| Crystal | Symmetry | System | Theory | Remark | Result |
|---|---|---|---|---|---|
| trigonal Ti3InBi2OsO7(11-22) slab | P-3m1 | - | ML-DFT (r2SCAN) | - | adsorption energy of H by r2SCAN -0.72 eV |
| ZnS2 | I4122 | (211) surface | ML-r²SCAN+rVV10 | - | surface energy 0.51 J/m² |
| orthorhombic Cs3FrSe4 | Immm | - | ML-r²SCAN+rVV10 | - | hole mass 2.02 m_e |
| molybdenum(110)/1L-Sb2Te3 | - | - | ML-r²SCAN+rVV10 with HSE06 band edges | this method failed a lab check | electron barrier -0.27 eV |
| Ba4CrN4 | Pnma | - | ML-DFT (r2SCAN) | - | mean electron mass 1.85 electron masses |
| monoclinic In2SiS4 | C2/m | interstitial indium (In_i) diffusion, ion charge: 1, path: the easiest | ML-r²SCAN on a learned potential's paths | - | migration barrier 0.46 eV |
| orthorhombic SnNi2P2(100) slab | Pmm2 | - | ML-DFT (r2SCAN) | - | work function 4.78 eV |
| arsenic telluride (001) (C2/m)/tin dioxide (100) (P4_2/mnm) heterojunction | - | - | ML-r²SCAN+rVV10 with HSE06 band edges | - | valence offset (film less substrate) 3.28 eV |
| KTa0.25Nb0.75O3/KTaO3 on SrHfO3(001) | - | - | an ML model of a dielectric-dependent hybrid + SOC | this method failed a lab check | hole barrier from the first layer into the second 0.19 eV |
| TaNi2(110) (I4/mmm) on top of gallium nitride (10-10) (P6_3mc) | - | - | ML-r²SCAN+rVV10 with HSE06 band edges | this method failed a lab check | electron barrier 1.15 eV |
| ThTi5Fe4Si10 | P63/mmc | - | ML-DFT (r2SCAN) | - | mean linear thermal expansion at 300 K 8.7 ppm/K |
| trigonal BiSI (bismuth sulfoiodide) | P-3m1 | (0001) face | ML-r²SCAN+rVV10 | - | ionization potential 6.34 eV |
| TlPd2TiO5 | Cmmm | - | ML-DFT (r2SCAN) | - | shear modulus 46.7 GPa |
| rhombohedral La4BS3(01-18) slab | R-3m | - | ML-DFT (r2SCAN) | - | work function 2.46 eV |
| Ca4Ag2In | P63/mmc | - | ML-DFT (r2SCAN) | - | bulk modulus 33.5 GPa |
| a-SiO2/crystalline Mo3TaN4 interface | - | - | ML-DFT (r2SCAN) | a learned potential made the glass; this method failed a lab check | effective work function 3.72 eV |
| orthorhombic Ca2ZnSe3 | Pnma | - | ML-G0W0 with spin-orbit coupling | - | predicted band gap 3.42 eV |
| orthorhombic MgHf4N6 | Cmcm | - | ML-DFT (r2SCAN) | - | mean electron mass 0.68 electron masses |
| Ge0.28Te0.3S0.42 glass | - | - | an ML model of a learned potential | - | density 3.77 g/cm³ |
| cobalt aluminide (110) coating on yttrium tantalate (010) | - | - | ML-r²SCAN+rVV10 with HSE06 band edges | - | electron barrier 1.10 eV |
| triclinic Ag2Ta2Se5(110) slab | P1 | - | ML-r²SCAN+rVV10 | - | surface energy 0.39 J/m² |
| tetragonal Cs2ThBr5Cl | I4mm | - | ML-hybrid DFT (HSE06) | - | predicted band gap 5.28 eV |
| Cs2Rb4In9Au3O18 | P21 | - | ML-hybrid DFT (HSE06) | - | predicted band gap 2.74 eV |
| cobalt aluminide (100) (Pm-3m) on top of bismuth silicon oxide (100) (I23) | - | - | ML-r²SCAN+rVV10 with HSE06 band edges | this method failed a lab check | electron barrier 0.93 eV |